Re(0001)/PbF2(111) (fluorite structure) interface / ML-r²SCAN+rVV10 (remark: this method failed a lab check) / ideal work of separation 0.9 J m⁻²
Sn(100)/GeO2(101) (rutile structure) interface / ML-r²SCAN+rVV10 (remark: this method failed a lab check) / ideal work of separation 1.0 J m⁻²
Ca(111)/MoN-terminated MoN(11−20) (δ-MoN structure) interface / ML-r²SCAN+rVV10 (remark: this method failed a lab check) / ideal work of separation 2.5 J m⁻²
Pt3Sn(111)/SnO2(110) (rutile structure) interface / ML-r²SCAN+rVV10 (remark: this method failed a lab check) / ideal work of separation 1.5 J m⁻²
Au(111)/V-terminated SrVO3(001) (cubic perovskite structure) interface / ML-r²SCAN+rVV10 (remark: this method failed a lab check) / ideal work of separation 1.0 J m⁻²
Zr(0001)/ZrC(001) (rock salt structure) interface / ML-r²SCAN+rVV10 (remark: this method failed a lab check) / ideal work of separation 3.2 J m⁻²
Rh(001) on Y2SiO5(−111) (X2 oxyorthosilicate structure) / ML-r²SCAN+rVV10 (remark: this method failed a lab check) / ideal work of separation 1.4 J m⁻²
Cu(111)/TiO2(001) (brookite structure) interface / ML-r²SCAN+rVV10 (remark: this method failed a lab check) / ideal work of separation 1.0 J m⁻²